Surrogate-model predictions

{"formula": "wurtzite AlN", "sg": "P6₃mc", "case": "N vacancy adjacent to a native Al interstitial (V_N–Alᵢ)", "xc": "surrogate HSE06", "E_bind for V_N• + Alᵢ• -> (V_N–Alᵢ)•• (positive if bound) [eV]": 2.59}
{"formula": "monoclinic ZrO₂", "sg": "P2₁/c", "case": "La incorporated on the Zr sublattice adjacent to Cr in an interstitial position (La_Zr–Crᵢ)", "xc": "ML-estimated HSE06", "E_bind for neutral pair from neutral constituents (positive if bound) [eV]": 3.72}
{"formula": "wurtzite GaN", "sg": "P63mc", "case": "K on Ga's site next to interstitial Ga", "xc": "surrogate HSE06", "remark": "shallow levels aren't counted", "(2+/+) defect level above the top of the valence band [eV]": 0.38}
{"formula": "alpha-Al₂O₃", "case": "Mo incorporated on the Al sublattice adjacent to Cl in an interstitial position (Mo_Al–Clᵢ)", "xc": "ML-HSE06", "remark": "shallow levels aren't counted", "(+/0) defect level below the bottom of the conduction band [eV]": 4.22}
{"formula": "h-BN", "sg": "P6₃/mmc", "case": "N vacancy adjacent to Li in an interstitial position (V_N–Liᵢ)", "xc": "ML-predicted HSE06", "E_bind for neutral pair from neutral constituents (positive if bound) [eV]": 3.8}
{"formula": "monoclinic HfO₂", "case": "I incorporated on the O sublattice adjacent to P incorporated on the O sublattice (IO–PO)", "xc": "ML-predicted HSE06", "E_bind for Fermi energy at mid-gap (positive if bound) [eV]": 0.87}
{"formula": "4H-SiC", "case": "Ag incorporated on the Si sublattice adjacent to H in an interstitial position (Ag_Si–Hᵢ)", "xc": "estimated HSE06", "remark": "shallow levels aren't counted", "(−/2−) defect level above the top of the valence band [eV]": 2.17}
{"formula": "HfZrO₄", "sg": "Pc", "case": "As incorporated on the Zr sublattice adjacent to the O vacancy (AsZr–VO), chemically ordered alloy", "xc": "surrogate HSE06", "E_bind for Fermi energy at the conduction band edge (positive if bound) [eV]": 0.91}
{"formula": "sphalerite ZnTe", "case": "Be in an interstitial position adjacent to Na in an interstitial position (Beᵢ–Naᵢ)", "xc": "ML-predicted HSE06", "E_bind for Beᵢ× + Naᵢ• -> (Beᵢ–Naᵢ)• (positive if bound) [eV]": 0.24}
{"formula": "rutile SnO₂", "sg": "P4₂/mnm", "case": "Mg incorporated on the Sn sublattice adjacent to Si incorporated on the Sn sublattice (MgSn–SiSn)", "xc": "surrogate HSE06", "E_bind for Mg_Sn× + Si_Sn× -> (Mg_Sn–Si_Sn)× (positive if bound) [eV]": 0.93}
{"formula": "sinoite (Si₂N₂O)", "case": "Se incorporated on the O sublattice adjacent to Ti incorporated on the Si sublattice (SeO–TiSi)", "xc": "surrogate HSE06", "E_bind for Se_O• + Ti_Si× -> (Se_O–Ti_Si)• (positive if bound) [eV]": 0.69}
{"formula": "In2O3", "sg": "Ia-3", "case": "Sn migration by the interstitial mechanism, bixbyite, charge +2", "xc": "ML-estimated r2SCAN", "migration barrier [eV]": 1.41}
{"formula": "cubic GaP", "case": "C incorporated on the P sublattice adjacent to Zr incorporated on the Ga sublattice (CP–ZrGa)", "xc": "ML-HSE06", "E_bind for C_P′ + Zr_Ga× -> (C_P–Zr_Ga)′ (positive if bound) [eV]": 0.21}
{"formula": "cubic Sc2O3", "sg": "Ia-3", "case": "B on Sc's site next to Si on Sc's site", "xc": "ML-estimated HSE06", "E_bind for B_Sc• + Si_Sc• -> (B_Sc–Si_Sc)•• (positive if bound) [eV]": 0.61}
{"formula": "2H-MoS₂", "sg": "P6₃/mmc", "case": "Sr incorporated on the Mo sublattice adjacent to Te incorporated on the S sublattice (SrMo–TeS)", "xc": "ML-HSE06", "E_bind for Sr_Mo× + Te_S× -> (Sr_Mo–Te_S)× (positive if bound) [eV]": 0.53}
{"formula": "rutile TiO₂", "sg": "P4₂/mnm", "case": "Ga incorporated on the O sublattice adjacent to N incorporated on the O sublattice (GaO–NO)", "xc": "ML-estimated HSE06", "E_bind for Ga_O× + N_O′ -> (Ga_O–N_O)′ (positive if bound) [eV]": 0.51}
{"formula": "cubic GaAs", "case": "Te incorporated on the As sublattice adjacent to Cl in an interstitial position (Te_As–Clᵢ)", "xc": "surrogate HSE06", "remark": "shallow levels aren't counted", "(2+/0) defect level above the top of the valence band [eV]": 0.35}
{"formula": "diamond cubic Si", "case": "Co in an interstitial position adjacent to Ni in an interstitial position (Coᵢ–Niᵢ)", "xc": "ML-predicted HSE06", "E_bind for Fermi energy at mid-gap (positive if bound) [eV]": 0.11}
{"formula": "CaF₂", "sg": "Fm3̄m", "case": "Na in an interstitial position adjacent to Ni in an interstitial position (Naᵢ–Niᵢ)", "xc": "surrogate HSE06", "E_bind for Naᵢ• + Niᵢ× -> (Naᵢ–Niᵢ)• (positive if bound) [eV]": 0.23}
{"formula": "zinc blende CdTe", "sg": "F4̄3m", "case": "Moᵢ diffusion, q = +4", "xc": "ML-estimated r2SCAN", "migration barrier [eV]": 1.35}
{"formula": "wurtzite ZnO", "case": "Ga incorporated on the Zn sublattice adjacent to Si incorporated on the O sublattice (GaZn–SiO)", "xc": "ML-HSE06", "remark": "shallow levels aren't counted", "(5+/3+) defect level above the top of the valence band [eV]": 0.13}
{"formula": "C", "sg": "Fd-3m", "case": "N on C's site next to interstitial Cu", "xc": "ML-estimated HSE06", "E_bind for N_C× + Cuᵢ× -> (N_C–Cuᵢ)× (positive if bound) [eV]": 3.09}
{"formula": "low quartz (SiO₂)", "case": "B incorporated on the Si sublattice adjacent to the Si vacancy (BSi–VSi)", "xc": "ML-estimated HSE06", "E_bind for B_Si′ + V_Si′′ -> (B_Si–V_Si)′′′ (positive if bound) [eV]": -0.6}
{"formula": "2H-WSe₂", "case": "Al incorporated on the W sublattice adjacent to Al incorporated on the W sublattice (AlW–AlW)", "xc": "surrogate HSE06", "E_bind for Fermi energy at the conduction band edge (positive if bound) [eV]": -2.15}
{"formula": "wurtzite BeO", "case": "Cl incorporated on the O sublattice adjacent to F incorporated on the O sublattice (ClO–FO)", "xc": "surrogate HSE06", "E_bind for Fermi energy at the conduction band edge (positive if bound) [eV]": 0.66}
{"formula": "cuprite Cu₂O", "case": "As incorporated on the Cu sublattice adjacent to S incorporated on the O sublattice (AsCu–SO)", "xc": "ML-HSE06", "E_bind for neutral pair from neutral constituents (positive if bound) [eV]": 0.18}
{"formula": "rhombohedral YOF", "sg": "R3̄m", "case": "Pᵢ diffusion, q = +3", "xc": "surrogate HSE06", "migration barrier [eV]": 1.49}
{"formula": "cubic Y₂O₃", "case": "Mo incorporated on the Y sublattice adjacent to Li in an interstitial position (Mo_Y–Liᵢ)", "xc": "surrogate HSE06", "E_bind for Fermi energy at mid-gap (positive if bound) [eV]": -0.01}
{"formula": "InGaZnO₄", "sg": "P2/m", "case": "Zn vacancy adjacent to a native O interstitial (V_Zn–Oᵢ), chemically ordered alloy", "xc": "surrogate HSE06", "E_bind for V_Zn′′ + Oᵢ× -> (V_Zn–Oᵢ)′′ (positive if bound) [eV]": 0.72}
{"formula": "beta-Ga2O3", "sg": "C2/m", "case": "interstitial Ga next to interstitial K", "xc": "ML-estimated HSE06", "E_bind for Gaᵢ••• + Kᵢ• -> (Gaᵢ–Kᵢ)•••• (positive if bound) [eV]": -0.89}
{"formula": "2H-WS2", "sg": "P63/mmc", "case": "Cd on W's site next to interstitial Cu", "xc": "ML-predicted HSE06", "E_bind for Cd_W′ + Cuᵢ• -> (Cd_W–Cuᵢ)× (positive if bound) [eV]": 0.89}
{"formula": "zinc blende AlAs", "sg": "F4̄3m", "case": "Beᵢ diffusion, q = +2", "xc": "ML-estimated r2SCAN", "migration barrier [eV]": 0.49}